# ML estimates for known or invented materials

formula; space group; system; functional; remark; result
junction between zinc oxide and Al0.375Ga0.625N on GaN(0001); -; -; ML-HSE06 + SOC; this method failed a lab check; band offset VBM(ZnO) − VBM(Al0.375Ga0.625N) 0.35 eV
silicon (111)/Ni3Sb interface, with In segregation; -; -; ML-r²SCAN; -; energy per unit interface area -0.20 J m⁻²
HgCuO2; I4_1/a; -; ML-r²SCAN; without LO-TO splitting; top zone-centre optical mode 616 1/cm
Zn3(HAsO4)(SeO3)2·H2O; P-1; (100) surface, from the bulk band edges; ML-r²SCAN; -; IP 7.33 eV
a-HfO2–Sb3W interface; -; -; ML-r²SCAN; "a learned potential made the glass; this method failed a lab check"; Φ_m,eff 4.66 eV
NbTe2 on 3C-SiC(110); -; -; ML-r²SCAN; -; energy per unit interface area 2.17 J m⁻²
A15 W; -; strontium dissolved at low concentration; ML-r²SCAN; -; solution energy E_sol (elemental solute reference) 6.52 eV
AgO2F3(001) surface; P2/m; from the bulk band edges; ML-HSE; -; IP 8.90 eV
ZnLi5N4; P4/m; -; ML-HSE; -; estimated band-gap energy 0.04 eV
BaYTe2; R-3m; -; ML-r²SCAN+rVV10; -; estimated band-gap energy 0.00 eV
cobalt disilicide (111) (Fm-3m) deposited on ScIn3N4 (010) (Cm) [wurtzite (11-20)]; -; -; ML-r²SCAN+rVV10 with HSE06 band edges; this method failed a lab check; n-type barrier height -0.31 eV
Li2GeO3; Cmc2_1; oxygen-site nitrogen (NO); ML-HSE; further charges may be stable; (-1/0) thermodynamic transition level above the valence band edge 2.33 eV
InSr3O; R-3m; -; ML-r²SCAN+rVV10; -; shear modulus 21.6 GPa
Ba8Au2Ga; Cm; -; ML-r²SCAN; -; estimated band-gap energy 0.00 eV
Sb4AlTe3(201) surface; Cmmm; -; ML-r²SCAN; -; vacuum work function 4.41 eV
cadmium fluoride (110) (Fm-3m)/copper diselenide (010) (Pnnm) junction; -; -; ML-r²SCAN+rVV10; this method failed a lab check; work of separation per unit area 0.45 J m⁻²
ZnCuKF6; Imma; -; ML-r²SCAN; -; static dielectric constant ε_0 9.0
Sc3Sr2NaO7; Ima2; -; ML-r²SCAN+rVV10; -; hole mass 1.66 m₀
La4O4BrCl3; P4mm; at 300 K; ML-r²SCAN; -; lattice thermal conductivity κ_l in the absence of isotopic disorder 4.0 W m⁻¹ K⁻¹
In2BaSiSe6; P1; -; ML-r²SCANh; without LO-TO splitting; top zone-centre optical mode 436 1/cm
BiScBa3Sb2; R3m; bismuth-site lead (PbBi); ML-r²SCAN with HSE06 band edges; further charges may be stable; (-1/0) thermodynamic transition level above the valence band edge 0.32 eV
YCo9Si4; I4/mcm; (001) surface; ML-r²SCAN; -; r²SCAN adsorption energy of S -2.77 eV
glassy Hf₀.₅Mg₀.₃₈B₀.₁₂O₀.₆₂N₀.₆₂; -; -; ML-r²SCAN with HSE06's shift; "a learned potential made the glass; this method failed a lab check"; estimated band gap energy by the Tauc method 3.55 eV
Ga2Ni2Ca; Fddd; -; ML-r²SCAN; -; estimated band-gap energy 0.00 eV
H3P7O9(10-14) surface; P3_121; from the bulk band edges; ML-r²SCAN+U; -; IP 6.51 eV
Rb2GeO3; Pnma; -; ML-r²SCAN; -; CBM effective mass 0.43 m₀
a-SiYON (31.7 at.% Si, 7.9 at.% Y, 30.2 at.% O and 30.2 at.% N); -; -; ML-r²SCAN+rVV10; a learned potential made the glass; mass density ρ_m 3.35 g/cc
scandium fluoride (110) (Pm-3m)/GeAsSe (001) (Pnna); -; -; ML-r²SCAN+rVV10 with HSE06 band edges; -; band offset VBM(ScF3) − VBM(GeAsSe) -5.66 eV
cadmium selenide (000-1)/yttrium diboride interface; -; -; ML-r²SCAN; -; energy per unit interface area -0.56 J m⁻²
lead (001) on top of Sn-ended orthorhombic perovskite-structured strontium stannate (010); -; -; ML-r²SCAN+rVV10; this method failed a lab check; interface separation energy 0.84 J m⁻²
Ti2AlN (0001) (P6_3/mmc)/tricalcium tungstate (001) (P2_1/c) junction; -; -; ML-r²SCAN+rVV10; this method failed a lab check; work of separation per unit area 2.62 J m⁻²
TcMo2Ra4O12; P6_3mc; -; ML-r²SCAN+U; -; compression modulus 98 GPa